Surrogate-model predictions

compound & theory & remark & work of separation W$_{sep}$ [J m-2] \\
\hline
Zn$_2$SnO$_4$(001) (Imma) [spinel (100)] on a SrZrO$_3$(110) (Pm-3m) substrate & estimated r2SCAN+rVV10 & - & 1.65 \\
Pm-3m TiIr3(111) on P-3m1 AgScSe2(10-12) & estimated r2SCAN+rVV10 & this method failed a lab check: work of separation & 2.03 \\
Im-3m V(110) on I4/mmm In(001) & estimated r2SCAN+rVV10 & - & 2.7 \\
CaAg(010) (Cmcm) on an Ir$_2$Si(100) (Pnma) substrate & estimated r2SCAN+rVV10 & - & 2.89 \\
MgAu(110) (Pm-3m) on a ScB$_{12}$(110) (Fm-3m) substrate & estimated r2SCAN+rVV10 & - & 2.35 \\
Pm-3m VIr3(110) on P-3m1 PtSe2(0001) & estimated r2SCAN+rVV10 & - & 1.98 \\
InP(111)A (F-43m) on a Sr$_2$NI(0001) (R-3m) substrate & estimated r2SCAN+rVV10 & - & 0.56 \\
Cr$_3$C$_2$(001) (Pnma) on a CaF$_2$(111) (Fm-3m) substrate & estimated r2SCAN+rVV10 & this method failed a lab check: work of separation & 0.62 \\
Mg(0001) (P6$_3$/mmc) on a PdCoO$_2$(0001) (R-3m) substrate & estimated r2SCAN+rVV10 & - & 4.7 \\
NbAs(101) (I4$_1$md) on a ScGe(001) (Cmcm) substrate & estimated r2SCAN+rVV10 & - & 2.16 \\
YNi$_2$(100) (Fd-3m) on a K$_2$PtS$_2$(001) (Immm) substrate & estimated r2SCAN+rVV10 & this method failed a lab check: work of separation & 1.28 \\
NbPd$_3$(001) (I4/mmm) on a LaPb$_3$(100) (Pm-3m) substrate & estimated r2SCAN+rVV10 & - & 2.46 \\
Pm-3m LaMg(111) on Fd-3m Si(110) & estimated r2SCAN+rVV10 & this method failed a lab check: work of separation & 2.64 \\
K(110)/C49-type TiSi$_2$(001) & estimated r2SCAN+rVV10 & this method has passed no lab check, and failed one on pairs that react & 0.8 \\
Y$_3$Ge$_5$(010) (Fdd2) on a SrZnO$_2$(001) (Pnma) substrate & estimated r2SCAN+rVV10 & this method failed a lab check: work of separation & 1.58 \\
ZrGeO$_4$(103) (I4$_1$/a) on a SrMg$_2$Sb$_2$(10-11) (P-3m1) substrate & estimated r2SCAN+rVV10 & - & 2.07 \\
B$_{13}$C$_2$(0001) (R-3m) on a CaMg$_2$Sb$_2$(0001) (P-3m1) substrate & estimated r2SCAN+rVV10 & this method failed a lab check: work of separation & 1.85 \\
PrScO$_3$(001) (Pnma) on an InGaO$_3$(0001) (P6$_3$/mmc) substrate & estimated r2SCAN+rVV10 & - & 1.88 \\
W(110) (Pm-3n) on a GaAs(110) (F-43m) substrate & estimated r2SCAN+rVV10 & this method failed a lab check: work of separation & 2.68 \\
Pnma PbBr2(001) on P63/mmc MoTe2(0001) & estimated r2SCAN+rVV10 & - & 0.25 \\
InSb(110)/RbLaS₂(101̄4) interface & estimated r2SCAN+rVV10 & - & 0.39 \\
MnTe(10-10) (P6$_3$/mmc) on an AuBr(001) (P4$_2$/ncm) substrate & estimated r2SCAN+rVV10 & - & 0.23 \\
HoNiSb(110) (F-43m) on a ZrS$_3$(001) (P2$_1$/m) substrate & estimated r2SCAN+rVV10 & - & 1.24 \\
MgBr$_2$(0001) (P-3m1) on a Rb$_2$Se(110) (Fm-3m) substrate & estimated r2SCAN+rVV10 & - & 0.2 \\
Ag$_2$F(10-10) (P-3m1) on a Fe(110) (Im-3m) substrate & estimated r2SCAN+rVV10 & - & 2.13 \\
P63/mmc PdTe(10-11) on Cmc21 Cs2Se3(110) & estimated r2SCAN+rVV10 & this method failed a lab check: work of separation & 0.55 \\
Pm-3m Sr3SnO(100) on Fm-3m BaS(100) & estimated r2SCAN+rVV10 & this method failed a lab check: work of separation & 0.56 \\
NiSb$_2$(010) (Pnnm) on a ZrS(001) (P4/nmm) substrate & estimated r2SCAN+rVV10 & - & 0.59 \\
P63/mmc Ru(10-10) on P42/n Zr3Ge(100) & estimated r2SCAN+rVV10 & - & 4.79 \\
Ir(001)/MgF$_2$(100) & estimated r2SCAN+rVV10 & this method failed a lab check: a work of adhesion's change between two substrates & 0.53 \\
Sn(101) (I4$_1$/amd) on a PdGe(111) (Pnma) substrate & estimated r2SCAN+rVV10 & - & 1.93 \\
Mg(0001) (P6$_3$/mmc) on a Lu$_2$Si$_2$O$_7$(110) (C2/m) substrate & estimated r2SCAN+rVV10 & this method failed a lab check: work of separation & 0.72 \\